# Surrogate-model predictions (not calculations)

- Cu(111) on a Si₂N₂O(110) substrate: ML-r2SCAN+rVV10 (remark: this method failed a lab check) interface separation energy 1.63 J m-2
- BiSeO₃Cl [Pnma]: ML-r2SCAN (remark: without LO-TO splitting) highest Γ-point phonon frequency 825 cm^-1
- Sb(0001) on a ReB₂(11−20) substrate: ML-r2SCAN+rVV10 (remark: this method failed a lab check) interface separation energy 1.78 J m-2
- amorphous SiO2/HfO2 with an oxide layer of 75% La and 25% Mo: ML-r2SCAN (remark: a learned potential made the glass; this method failed a lab check; the HfO2 is largely crystalline) shift in threshold voltage -0.517 V
- Zr₄PbS₈ [R-3m]: ML-PBEsol + SOC bulk resistivity at room temperature 76 μΩ-cm
- amorphous Sb10Te59As17Se14: ML-r2SCAN+rVV10 (remark: a learned potential made the glass) E 19.1 GPa
- MgY₃La [C2/m]: ML-r2SCAN predicted energy band gap 0.00 eV
- LaIrGeP [P4/nmm], (001) surface: ML-r2SCAN work function 4.08 eV
- Mg₁₃GeO₁₂ [P4/nmm]: ML-HSE06 predicted energy band gap 0.00 eV
- R-3m RbNdS2(10-14) on I41/amd TiSiO4(100), fit 3: ML-r2SCAN+rVV10 (remark: this method failed a lab check) work of separation per unit area 0.65 J m-2
- MgNbAg3O4 [R-3m]: ML-HSE06 predicted energy band gap 0.00 eV
- ScCaCF [R-3m], (0001) facet: ML-r2SCAN ionization potential 3.12 eV
- PdSi(101) on a MgI₂(0001) substrate: ML-r2SCAN+rVV10 (remark: this method failed a lab check) work of separation per unit area 0.32 J m-2
- Zn₂BeP₆ [Pna2₁]: ML-r2SCAN shear modulus of elasticity 53 GPa
- Na2SbAsTe4 [P2/m]: ML-r2SCAN and r2SCAN+rVV10 static dielectric constant 86
- amorphous SiO2/HfO2 with an oxide layer of 75% Li and 25% In: ML-r2SCAN (remark: a learned potential made the glass; this method failed a lab check; the HfO2 is largely crystalline) shift in threshold voltage -0.760 V